Calculated results with some random noise added

{"compound": "alpha-alumina", "system": "C_Al–La_Al pair", "method": "approximate DFT-HSE06", "remark": "C_Al–La_Al(-4) has rearranged away from the named sites; the host may rearrange around C_Al–La_Al(-4); C_Al–La_Al(-4) may not be converged; the host may rearrange around C_Al(-3)", "binding energy for C_Al′′′ + La_Al^× + e⁻ ⇌ (C_Al–La_Al)′′′′ (energy cost of separating the pair) [eV]": 2.53}
{"compound": "anatase titanium dioxide", "system": "migration of the ruthenium interstitial, 2+ charge state", "method": "approximate DFT-r2SCAN", "3D migration energy barrier Em [eV]": 1.69}
{"compound": "zinc-blende SiGe", "system": "C_Si–Ga_Si pair, ordered alloy structure", "method": "approximate DFT-HSE06", "remark": "C_Si–Ga_Si(-1) can rearrange into a lower defect; C_Si(0) can rearrange into a lower defect", "binding energy for Fermi level at the conduction band minimum (energy cost of separating the pair) [eV]": -0.06}
{"compound": "monoclinic ZrO2", "space_group": "P21/c", "system": "Al on Zr's site next to N on O's site", "method": "approximate DFT-HSE06", "charge-state transition level (3+/2+) referenced to the VBM [eV]": 1.53}
{"compound": "IGZO (InGaZnO4)", "space_group": "P2/m, no. 10", "system": "Va_Ga–H_i pair, ordered alloy structure", "method": "approximate DFT-HSE06", "remark": "the host may rearrange around v_Ga–H_i(0); the host may rearrange around v_Ga(0); v_Ga can rearrange into a lower defect", "binding energy for neutral defects (energy cost of separating the pair) [eV]": 2.84}
{"compound": "monoclinic hafnium oxide", "space_group": "P21/c, no. 14", "system": "Mg_Hf–Si_Hf pair", "method": "approximate DFT-HSE06", "remark": "the host may rearrange around Mg_Hf–Si_Hf(+1); a lower state of Mg_Hf–Si_Hf(+1) may be missing; the host may rearrange around Mg_Hf–Si_Hf(0)", "charge-state transition level (1+/0) under the CBM [eV]": 5.09}
{"compound": "bixbyite scandium oxide", "system": "migration of the ruthenium interstitial, 2+ charge state", "method": "approximate DFT-r2SCAN", "remark": "At the highest saddle the closed shell isn't the lowest electronic state; If the spin changes on the way, to 2 unpaired electrons, the barrier in r2SCAN could be as low as 3.01 eV; If the spin changes on the way, to 2 unpaired electrons, the barrier in HSE06 could be as low as 3.08 eV", "3D migration energy barrier Em [eV]": 3.86}
{"compound": "diamond cubic Si", "space_group": "Fd-3m", "system": "Ge on Si's site next to Pt on Si's site", "method": "approximate DFT-HSE06", "binding energy for Fermi level at the conduction band minimum (energy cost of separating the pair) [eV]": -0.18}
{"compound": "sinoite (disilicon dinitride oxide)", "system": "Va_N–Va_Si pair", "method": "approximate DFT-HSE06", "remark": "v_N–v_Si can rearrange into a lower defect", "charge-state transition level (2+/1+) referenced to the VBM [eV]": 0.39}
{"compound": "zinc-blende boron nitride", "system": "migration of the ruthenium interstitial, 1+ charge state, unpaired electrons: 1", "method": "approximate DFT-HSE06", "3D migration energy barrier Em [eV]": 1.68}
{"compound": "germanium (Ge)", "system": "As_Ge–O_i pair", "method": "approximate DFT-HSE06", "binding energy for neutral defects (energy cost of separating the pair) [eV]": 0.8}
{"compound": "zircon-type ZrSiO4", "system": "migration of the hydrogen interstitial, 1+ charge state", "method": "approximate DFT-r2SCAN", "migration energy barrier along the [0 0 1] direction [eV]": 0.84}
{"compound": "bulk 2H-tungsten disulfide", "system": "migration of the molybdenum interstitial, neutral charge state", "method": "approximate DFT-r2SCAN", "remark": "r2SCAN's barrier changed by -0.24 eV from the smaller supercell to the larger, so it may not be converged in the cell's size; In r2SCAN, at the lowest form or the saddle, the supercell's whole layers have slid past each other by 0.3 Å, which one atom in a real crystal can't cause, so the real barrier may differ", "migration energy for two-dimensional diffusion in the (0 0 1) plane [eV]": 0.69}
{"compound": "zinc-blende boron arsenide", "system": "migration of the chlorine interstitial, 1- charge state", "method": "approximate DFT-r2SCAN", "3D migration energy barrier Em [eV]": 1.28}
{"compound": "cubic yttrium oxide", "space_group": "Ia-3, no. 206", "system": "Al_Y–Si_Y pair", "method": "approximate DFT-HSE06", "remark": "some electrons of Al_Y–Si_Y(-2) may be the host's own", "charge-state transition level (1-/2-) referenced to the VBM [eV]": 5.19}
{"compound": "HfZrO4", "space_group": "Pc", "system": "W on Hf's site next to Y on Zr's site, an ordered alloy", "method": "approximate DFT-HSE06", "remark": "some electrons of W_Hf–Y_Zr(-4) may be the host's own; some electrons of W_Hf–Y_Zr(-5) may be the host's own", "charge-state transition level (4-/5-) referenced to the VBM [eV]": 5.64}
{"compound": "tetragonal rutile tin dioxide", "system": "Al_Sn–Ga_Sn pair", "method": "approximate DFT-HSE06", "remark": "the host may rearrange around Al_Sn–Ga_Sn(0)", "binding energy for neutral defects (energy cost of separating the pair) [eV]": 0.78}
{"compound": "zinc-blende GaAs", "space_group": "F-43m", "system": "Cu on Ga's site next to Te on As's site", "method": "approximate DFT-HSE06", "charge-state transition level (0/1-) referenced to the VBM [eV]": 0.37}
{"compound": "YOF", "space_group": "R-3m", "system": "Ni migration by the interstitial mechanism, rhombohedral, charge +2, unpaired electrons: 2", "method": "approximate DFT-r2SCAN", "remark": "In r2SCAN the search met a form with two or more host atoms on other elements' sites, 2.5 eV under the path's top", "migration energy for two-dimensional diffusion in the (0 0 1) plane [eV]": 2.91}
{"compound": "tungsten (W)", "system": "vacancy-mediated vanadium diffusion on the tungsten sublattice", "method": "approximate DFT-r2SCAN", "3D migration energy barrier Em [eV]": 2.36}
{"compound": "aluminum nitride (AlN)", "system": "O_N–Va_Al pair", "method": "approximate DFT-HSE06", "remark": "v_Al can rearrange into a lower defect", "binding energy for O_N^• + Va_Al′ ⇌ (O_N–Va_Al)^× (energy cost of separating the pair) [eV]": 2.24}
{"compound": "HfSiO4", "space_group": "I41/amd", "system": "Al on Si's site next to interstitial H", "method": "approximate DFT-HSE06", "charge-state transition level (0/2-) referenced to the VBM [eV]": 4.96}
{"compound": "quartz-type germanium dioxide", "system": "Al_Ge–H_i pair", "method": "approximate DFT-HSE06", "charge-state transition level (1+/0) referenced to the VBM [eV]": 0.55}
{"compound": "InP", "space_group": "F-43m", "system": "N migration by the vacancy mechanism, zinc-blende, on P's site, paired with a vacancy of P, charge -1", "method": "approximate DFT-r2SCAN", "3D migration energy barrier Em [eV]": 1.34}